Task: estimate the ML-HSE06, on the structure from r²SCAN+U result for rhombohedral ordered Ba1.5Sr1.5Mg2O5 (R3m).
Answer: ε_inf 3.41